Surrogate-model predictions

| compound | method | remark | W_sep [J/m^2] |
|---|---|---|---|
| Im-3m Nb(100) on I4/mmm Ca4Sb2O(001) | surrogate r2SCAN+rVV10 | this method failed a lab check: work of separation | 1.63 |
| Ba2BiSbO6(10-14) on Zn2SnO4(010) [spinel (110)] | surrogate r2SCAN+rVV10 | - | 1.64 |
| HgF2(110) on GdScO3(100) | surrogate r2SCAN+rVV10 | - | 2.5 |
| β-Co(100) on AcH2(111) | surrogate r2SCAN+rVV10 | - | 2.18 |
| Sr2Ru3O10(100) on cubic GaN(111)A | surrogate r2SCAN+rVV10 | this method failed a lab check: work of separation | 2.03 |
| V3S(110) on ZnSe(110) | surrogate r2SCAN+rVV10 | this method failed a lab check: work of separation | 1.25 |
| Ir(001) bonded to Ta-ended Ta2AlC(0001) (211 MAX structure) | surrogate r2SCAN+rVV10 | this method has passed no lab check, and failed one on pairs that react | 7.14 |
| LiAlSi(110) on Lu2Sn2O7(110) | surrogate r2SCAN+rVV10 | - | 1.61 |
| PrHg(111) on CaIn2P2(0001) | surrogate r2SCAN+rVV10 | this method failed a lab check: work of separation | 1.95 |
| PdCu3(110) on Cs2TeBr6(100) | surrogate r2SCAN+rVV10 | this method failed a lab check: work of separation | 0.41 |
| NbGa3(001) on Sr3Ti2O7(001) | surrogate r2SCAN+rVV10 | this method failed a lab check: work of separation | 1.72 |
| HfTe3(001) on CuAu3(110) | surrogate r2SCAN+rVV10 | - | 1.25 |
| TiAl(101) bonded to TeO2(101) (paratellurite structure) | surrogate r2SCAN+rVV10 | this method failed a lab check: a work of adhesion's change between two substrates | 3.26 |
| Ni3Sn4(20-1) on TbHg(100) | surrogate r2SCAN+rVV10 | - | 2.97 |
| ThRh3(100) on ScPt3(100) | surrogate r2SCAN+rVV10 | - | 5.41 |
| rhombohedral CuAlO2(01-12) on Ag3PO4(110) | surrogate r2SCAN+rVV10 | - | 1.08 |